Machine-learning estimates, not calculations

[ML-predicted r²SCAN+rVV10] tetragonal V3B2(100) on rock-salt TbAs(100): work per unit area to separate the interface into two free surfaces = 2.8 J/m2